Surrogate-model predictions

compound  functional  remark  W_sep [J/m²]
InGaSb₂(100) [P4̄m2] [zincblende (110)] on top of Rb₃AuO(110) [Pm3̄m]  ML-r²SCAN+rVV10  -  0.53
Fm-3m InTe(100) on F-43m YNiSb(110)  ML-r²SCAN+rVV10  this method failed a lab check: work of separation  1.23
W₂C(010) [Pbcn] on top of V₅Si₃(101) [I4/mcm]  ML-r²SCAN+rVV10  -  5.8
YSe(100) [Fm3̄m] on top of Li₂S(110) [Fm3̄m]  ML-r²SCAN+rVV10  this method failed a lab check: work of separation  0.46
Ag(111) [Fm3̄m] on top of NdZn(100) [Pm3̄m]  ML-r²SCAN+rVV10  -  2.1
SrSn(001) [Cmcm] on top of ZrB₂(112̄0) [P6/mmm]  ML-r²SCAN+rVV10  -  1.76
Pm-3m LuMg(110) on Cmmm BiTi8O7(010)  ML-r²SCAN+rVV10  -  2.23
As₂Te₃(201) [C2/m] on top of ZnF₂(100) [P4₂/mnm]  ML-r²SCAN+rVV10  -  0.27
Ag(001)/Mo-terminated MoB₂(0001) (rhombohedral MoB₂ type) interface  ML-r²SCAN+rVV10  this method has passed no lab check, and failed one on pairs that react  2.94
W(110) [Im3̄m] on top of Ti₆Ge₅(010) [Ibam]  ML-r²SCAN+rVV10  -  4.49
Pm-3m YAg(111) on P4/mmm TaRu(101)  ML-r²SCAN+rVV10  -  3.02
Nb₆C₅(111̄) [C2/m] on top of LaRh₂(111) [Fd3̄m]  ML-r²SCAN+rVV10  -  3.06
Pm-3n Mo3Si(100) on P213 RhSi(111)  ML-r²SCAN+rVV10  -  4.44
ZrSiS(001) [P4/nmm] on top of Tb(101̄0) [P6₃/mmc]  ML-r²SCAN+rVV10  -  2.13
TiW(110) [Fd3̄m] [bcc (110)] on top of Ir₃Ge₇(110) [Im3̄m]  ML-r²SCAN+rVV10  -  3.9
YB₁₂(110) [Fm3̄m] on top of TiSe(101̄0) [P6₃/mmc]  ML-r²SCAN+rVV10  -  2.26
LaNi₂(110) [Fd3̄m] on top of Nb₂C(100) [Pnma]  ML-r²SCAN+rVV10  -  3.41
TaS₂(0001) [P6₃/mmc] on top of BaAg₂(011) [Imma]  ML-r²SCAN+rVV10  -  1.55
Fm-3m KI(100) on Pm-3m RbHgF3(100)  ML-r²SCAN+rVV10  -  0.71
YPd₃(100) [Pm3̄m] on top of In(101) [I4/mmm]  ML-r²SCAN+rVV10  -  2.98
4H SiC(112̄0) on top of Cr₂O₃(011̄2) [R3̄c]  ML-r²SCAN+rVV10  -  3.68
ScRh₃(100) [Pm3̄m] on top of Pt(111) [Fm3̄m]  ML-r²SCAN+rVV10  -  4.68
La(001)/VSi-terminated V₃Si(001) (A15 type) interface  ML-r²SCAN+rVV10  this method has passed no lab check, and failed one on pairs that react  2.89
YPd₃(100) [Pm3̄m] on top of VN(100) [Fm3̄m]  ML-r²SCAN+rVV10  -  2.45
SrGa₄(101) [I4/mmm] on top of Cr(110) [Im3̄m]  ML-r²SCAN+rVV10  -  2.84
HgIn(101̄4) [R3̄m] on top of Sc₂Si₂O₇(010) [C2/m]  ML-r²SCAN+rVV10  this method failed a lab check: work of separation  0.66
HfTe₂(0001) [P3̄m1] on top of Sr(0001) [P6₃/mmc]  ML-r²SCAN+rVV10  -  1.28
MoSi₂(001) [I4/mmm] on top of BeAl₂O₄(010) [Pnma]  ML-r²SCAN+rVV10  this method failed a lab check: work of separation  1.63
Mo₂N(001) [I4₁/amd] on top of Co(0001) [P6₃/mmc]  ML-r²SCAN+rVV10  -  3.58
Imm2 Cu2SnTe3(010) on Fm-3m Au(110)  ML-r²SCAN+rVV10  -  1.08
P6/mmm YSi2(10-11) on Cmcm HfTe5(021)  ML-r²SCAN+rVV10  -  0.8
Na(110) [Im3̄m] on top of TiB₂(101̄1) [P6/mmm]  ML-r²SCAN+rVV10  -  1.32